Estimates, from a fitted model

For each compound: ML-estimated Debye temperature [K]; ML-estimated formation enthalpy [eV/atom]; ML-estimated room-temperature thermal conductivity [W/(m K)]; ML-estimated melting temperature [kelvin]; ML-estimated shear modulus [GPa]
Sr0.92Rh4Sb8.21Sn3.79 250 -0.44 3.25 1212 46.0
Sr4SbNO 290 -1.6 1.28 1688 37.0
Tm2Se2(CN2) 220 -1.4 3.61 1498 24.0
Ta3Ga 240 -0.17 11.6 2208 69
NbNi2Si (Fm-3m) 280 -0.54 10.4 1741 63
Eu4Rh3H12 (Im-3m, No. 229) 320 -0.66 10.7 1106 35.9
LiN6 340 0.29 3.00 399 12.4
YHgS3 210 -1.3 1.26 1297 21.4
PrDySi 250 -0.70 4.64 1834 36.3
LiH6C4O6Br (P-1) 280 -0.9 1.75 450 8.2
Li2SrSn 280 -0.53 1.78 1209 22.7
Fe2.64Ge0.95Si0.05Te2 220 -0.16 4.71 1119 24.0
Mg2Ta2SnO9 480 -2.9 2.80 1899 80
SnTeInSe (Fm-3m, No. 225) 170 -0.41 5.9 880 15.8
Na3Zn2SbO6 (C2/m, No. 12) 480 -1.9 2.79 1573 55
CaIr2Ge2 290 -0.67 28.7 1852 62
CoBi (P63/mmc, No. 194) 250 0.10 17.4 1200 56
SmTe13 160 -0.22 3.81 800 15.7
BaOs4P12 480 -0.63 7.7 1875 105
Ba2Mg2ZnAs2O2 310 -1.8 2.02 1666 42.7
LaNi2B2Ge 430 -0.55 24.3 1691 66
Ti2Ni12P7 (P-6) 430 -0.71 3.02 1458 75
LuSc4P2 360 -1.0 2.38 1795 48.1
CsRh2Sb2 190 -0.56 12.5 1393 23.9
SiC0.99O0.01 1100 -0.37 225 2809 186
ScTiNbW 260 -0.03 17.8 1774 42.4
YBiTl 150 -0.60 11.9 1267 21.8
LiCr0.2Mn1.8Ge 370 -0.26 2.67 1172 45.0
Ge4Re2Te8 180 -0.16 1.51 962 21.4
LuAuCo4 290 -0.25 16.8 1593 59
LiSiIr 320 -0.69 13.6 1619 61
CoSi3Y 490 -0.65 20.9 1560 71